Machine-learning estimates, not calculations

m-hafnium oxide, Mo<sub>Hf</sub>–O<sub>i</sub> center; estimated HSE06 hybrid DFT; E<sub>bind</sub> (Fermi level at the host's own trapped hole's level, positive means attraction): -1.52 eV